# Neural-network predictions for known or invented materials (not simulated directly)

Mn2C3O8 [C2/m, #12]
functional: ML-r²SCAN+U shifted to the HSE06 gap
efficiency of an ideal solar cell 0.5 μm thick by direct absorption: 0.0 %

C16H11Cl2NOSe [P-1, #2]
functional: ML-r²SCAN+rVV10 shifted to the HSE06 gap
efficiency of an ideal solar cell 0.5 μm thick by direct absorption: 1.7 %

AgClF2 [P6_3/mmc, #194]
functional: ML-r²SCAN shifted to the HSE06 gap
efficiency of an ideal solar cell 0.5 μm thick by direct absorption: 11.5 %

GdInBr6 [C2]
functional: ML-r²SCAN+rVV10 shifted to the HSE06 gap
efficiency of an ideal solar cell 0.5 μm thick by direct absorption: 0.0 %

NaBa2ClO6 [Fm-3m]
functional: ML-r²SCAN shifted to the HSE06 gap
efficiency of an ideal solar cell 0.5 μm thick by direct absorption: 0.0 %

FeTi5Sn2O16 [Pmmm]
functional: ML-r²SCAN+U shifted to the HSE06 gap
efficiency of an ideal solar cell 0.5 μm thick by direct absorption: 19.8 %

Sr2LaLiSe4 [P2/m, #10]
functional: ML-r²SCAN+rVV10 shifted to the HSE06 gap
efficiency of an ideal solar cell 0.5 μm thick by direct absorption: 3.9 %

BaAgSbSe3 [P21/m]
functional: ML-r²SCAN+rVV10 shifted to the HSE06 gap
efficiency of an ideal solar cell 0.5 μm thick by direct absorption: 20.7 %

C15H18ClNO4Te [P2_1, #4]
functional: ML-r²SCAN+rVV10 shifted to the HSE06 gap
efficiency of an ideal solar cell 0.5 μm thick by direct absorption: 0.2 %

RbPaS3 [R-3, #148]
functional: ML-r²SCAN+rVV10 shifted to the HSE06 gap
efficiency of an ideal solar cell 0.5 μm thick by direct absorption: 4.0 %

Sr2SmCu2NbS8 [I4/mcm, #140]
functional: ML-r²SCAN shifted to the HSE06 gap
efficiency of an ideal solar cell 0.5 μm thick by direct absorption: 22.2 %

Pr2Ta3O8S2 [Pnnm, #58]
functional: ML-r²SCAN shifted to the HSE06 gap
efficiency of an ideal solar cell 0.5 μm thick by direct absorption: 18.9 %

LaMgIO6 [P312]
functional: ML-r²SCAN shifted to the HSE06 gap
efficiency of an ideal solar cell 0.5 μm thick by direct absorption: 0.0 %

PtCo2Cl6 [P4_2/mnm, #136]
functional: ML-r²SCAN+U shifted to the HSE06 gap
efficiency of an ideal solar cell 0.5 μm thick by direct absorption: 3.4 %

Cs2SeI4 [I4/mmm, #139]
functional: ML-r²SCAN+rVV10 shifted to the HSE06 gap
efficiency of an ideal solar cell 0.5 μm thick by direct absorption: 4.9 %

ZnInGaTe2Se2 [P1, #1]
functional: ML-r²SCAN+rVV10 shifted to the HSE06 gap
efficiency of an ideal solar cell 0.5 μm thick by direct absorption: 20.6 %

KBeAsF6 [P3, #143]
functional: ML-r²SCAN+rVV10 shifted to the HSE06 gap
efficiency of an ideal solar cell 0.5 μm thick by direct absorption: 0.0 %

CH4N5Br [Cc, #9]
functional: ML-r²SCAN+rVV10 shifted to the HSE06 gap
efficiency of an ideal solar cell 0.5 μm thick by direct absorption: 0.0 %

Rb2U3Se8 [C2/m, #12]
functional: ML-r²SCAN+rVV10 shifted to the HSE06 gap
efficiency of an ideal solar cell 0.5 μm thick by direct absorption: 24.7 %

Pr3ReO8 [P2_1/c, #14]
functional: ML-r²SCAN shifted to the HSE06 gap
efficiency of an ideal solar cell 0.5 μm thick by direct absorption: 3.3 %

C14H19P [I4cm, #108]
functional: ML-r²SCAN+rVV10 shifted to the HSE06 gap
efficiency of an ideal solar cell 0.5 μm thick by direct absorption: 0.0 %

Sr6N2Te3 [R-3c, #167]
functional: ML-r²SCAN+rVV10 shifted to the HSE06 gap
efficiency of an ideal solar cell 0.5 μm thick by direct absorption: 8.7 %

NdCoO3 [Pnma]
functional: ML-r²SCAN+U shifted to the HSE06 gap
efficiency of an ideal solar cell 0.5 μm thick by direct absorption: 3.8 %

Ba5TaN5 [Pbcm, #57]
functional: ML-r²SCAN shifted to the HSE06 gap
efficiency of an ideal solar cell 0.5 μm thick by direct absorption: 13.2 %